These calculated values have been blurred a little, so none is exact.

We consider Zn on Al's site next to Zr on Al's site in alpha-Al2O3 (R-3c) (remark: Zn_Al–Zr_Al(-3) has rearranged away from the named sites; some electrons of Zn_Al–Zr_Al(-3) may be the host's own), for which the approximate DFT-r2SCAN transition level (3-/-) above E_v is 7.11 eV.
Approximate DFT-HSE06 | Ga on Sb's site next to a vacancy of Sb in zinc-blende GaSb (F-43m) (remark: Ga_Sb–v_Sb(-3) can rearrange into a lower defect; the host may rearrange around Ga_Sb–v_Sb(-3); Ga_Sb–v_Sb can rearrange into a lower defect) | transition level (3-/-) above E_v | about 1.03 eV
For reference, the approximate DFT-HSE06 transition level (2-/0) above E_v for Lu_Hf-Cu_i in baddeleyite-type hafnium oxide is about 4.99 eV.
The value we adopt for the approximate PBE0 transition level (2-/0) above E_v of C on Si's site next to interstitial F in α-quartz SiO2 (P3221) (remark: C_Si–F_i(0) can rearrange into a lower defect; C_Si–F_i can rearrange into a lower defect) is about 5.91 eV.
